Estimates, from a fitted model

# ML-estimated Debye temperature [kelvins]; ML-estimated linear thermal expansion coefficient [ppm/°C]; ML-estimated polycrystalline Young's modulus [GPa]; ML-estimated formation enthalpy per atom [eV/atom]; ML-estimated volume per atom [Å³ per atom]
Li0.88Nb3N3.66O0.34 = 490 9 331 -1.30 10.47
Ge₃P₂ = 340 11 93 -0.10 20.0
Ce₀.₂₇Y₀.₇₃ = 190 9 48.6 -0.05 33.3
Er₁.₂₃Ta₀.₆Nb₀.₄Te₃ (space group P2₁/m, No. 11) = 180 13 74 -1.01 26.9
SAlPd₂ = 210 13 85 -0.75 15.52
Dy₃ZrO₅ = 400 10 191 -3.61 14.01
YPdSi = 330 12 155 -1.05 18.44
Ru₅PO₂ = 370 9 233 -0.61 12.00
SCuI = 180 18 33.8 -0.17 25.9
AsKNi = 220 26 42.8 -0.42 23.8
LaAl₀.₁Ni₄.₉ = 370 12 162 -0.27 14.39
BaCu₁₂.₉₆Au₀.₀₄ = 300 16 108 -0.02 13.86
Hf₀.₉Ta₀.₁ = 190 7.1 116 -0.05 21.9
Hg₁₃Nd = 110 30 34.9 -0.14 23.6
LuB₀.₈Si₁.₂Ru = 380 9 227 -0.79 14.80
Gd₂Ni₀.₂Co₀.₈ = 180 15 47.1 -0.17 24.6